The numbers that follow are not calculations or measurements: all are machine-learned estimates of what the specified method would give. Some random noise has been added.

As for Si on the Ge sublattice at the buried interface of HfRh (relaxed from COD 1522742)-covered Ge(001) (remark: an idealized interface), the interface segregation energy (lowest-energy interface site minus semiconductor bulk site) with ML-estimated r2SCAN comes out at -0.38 eV.
In the case of one Zn atom in place of a host Ge atom at the junction of HfSi and Ge(110) (remark: an idealized interface), the segregation energy per dopant atom from ML-estimated r2SCAN is about -0.9 eV.
The ML-estimated r2SCAN number for the interface segregation energy of substitutional Si on the Ge site placed at the Ti5Ge3-on-Ge(001) interface (remark: an idealized interface) is -0.1 eV.
The ML-estimated r2SCAN data give the best-site segregation energy (interface minus semiconductor interior) for P on a host lattice site sitting between the Sb film and the Ge(001) surface (remark: an idealized interface) as -1.1 eV.
Note on the Te-on-Si substitution at the interface of Si(001) with an overlayer of amorphous SiO1.22N0.52 (remark: an idealized interface; a learned potential made the glass): dopant segregation energy (best interface site relative to the semiconductor interior, negative if the interface is preferred) with ML-estimated r2SCAN is -0.49 eV.
With the ML-estimated r2SCAN functional, the interfacial dopant segregation energy for an interface between Er3Si5 (AlB2 type with ordered vacancies) and Ge(001) containing the Ru_i defect (remark: an idealized interface) works out to about -2.5 eV.
For the interface segregation energy (referenced to the dopant inside the semiconductor, negative if the best interface site attracts it) for a substitutional Zn atom at the buried interface of ScGe (CrB type)-covered Si(110) (remark: an idealized interface), the ML-estimated r2SCAN value is about -2.27 eV.
What does ML-estimated r2SCAN give for the segregation energy of Pd5B2 on Si(001) with substitutional Mg on the Si site at the interface (remark: an idealized interface)? -3.63 eV.
The solute segregation energy (energy with the dopant at its preferred interface site less that with it in the semiconductor) for a single Se atom replacing Si located at the Si(001)/Rh boundary (remark: an idealized interface), according to ML-estimated r2SCAN, is -1.5 eV.
The minimum segregation energy (interface minus semiconductor interior, at the most favourable site) obtained with ML-estimated r2SCAN for an interface between Ir2Si and Ge(110) containing one Ag atom in an interstitial position (remark: an idealized interface) is -2.1 eV.
Modelling the YZn3/Si(110) interface with the Co interstitial (remark: an idealized interface) with ML-estimated r2SCAN, one finds that the interface segregation energy (referenced to the dopant inside the semiconductor, negative if the best interface site attracts it) is -1.6 eV.
Question: For an interstitial Mn atom where Mg meets Ge(001) (remark: an idealized interface), what is the best-site segregation energy in ML-estimated r2SCAN? Answer: -2.28 eV.
Evaluating the bulk-to-interface segregation energy for the Zr5Si3/Si(111) heterointerface hosting the Zn_Si substitutional defect (remark: an idealized interface) with ML-estimated r2SCAN gives about -1.61 eV.
Method: ML-estimated r2SCAN; property: best-site segregation energy (interface minus semiconductor interior); structure: the Mo interstitial where amorphous TaYO4 meets Si(001) (remark: an idealized interface; a learned potential made the glass); value: 0.1 eV.
If ML-estimated r2SCAN is used for an interstitial Cu atom at the buried interface of GdSi2-covered Si(110) (remark: an idealized interface), the resulting segregation energy is -1.55 eV.
